Estimated by a model fitted to DFT

formula, theory, remark, result
HfRu(100) on top of scandium trialuminide (100), ML-predicted r2SCAN+rVV10, -, work of separation per unit area 4.71 J m-2
Pm-3m LaCd(111) on R-3m Ba3P2O8(0001), ML-predicted r2SCAN+rVV10, this method failed a lab check: work of separation, work of separation per unit area 0.98 J m-2
Ti3O(0001) on top of titanium ditelluride (0001), ML-predicted r2SCAN+rVV10, -, work of separation per unit area 2.13 J m-2
Im-3m Ra(110) on Pm-3m LuMg(111), ML-predicted r2SCAN+rVV10, -, work of separation per unit area 1.01 J m-2
Fm-3m ThN(100) on Fm-3m Pd(110), ML-predicted r2SCAN+rVV10, -, work of separation per unit area 3.81 J m-2
magnesium tantalate (100) on top of silver indium oxide (01-12), ML-predicted r2SCAN+rVV10, -, work of separation per unit area 0.76 J m-2
rhodium(111)/alumina(100) (β-gallia type) interface, ML-predicted r2SCAN+rVV10, this method failed a lab check: a work of adhesion's change between two substrates, interface separation energy 0.79 J m-2
copper vanadium selenide (100) on top of cubic zinc sulfide (110), ML-predicted r2SCAN+rVV10, -, work of separation per unit area 0.57 J m-2
copper(001)/orthorhombic perovskite-structured lanthanum scandate (100) interface, ML-predicted r2SCAN+rVV10, this method failed a lab check: a work of adhesion's change between two substrates, interface separation energy 1.23 J m-2
platinum silicide (100) on top of argon(100), ML-predicted r2SCAN+rVV10, this method failed a lab check: work of separation, work of separation per unit area 0.17 J m-2
MgPd(110) on top of AlInAs2(100) [zincblende (110)], ML-predicted r2SCAN+rVV10, this method failed a lab check: work of separation, work of separation per unit area 1.44 J m-2
osmium(0001) on top of thallium hexachloroplatinate (111), ML-predicted r2SCAN+rVV10, this method failed a lab check: work of separation, work of separation per unit area 1.1 J m-2